Estimates from a network trained on simulations (not first-principles results)

antimonene monolayer/Pb (111)
functional: ML-r2SCAN+rVV10 with HSE06 band edges
remark: this method failed a lab check
Schottky barrier height for electrons: 0.64 eV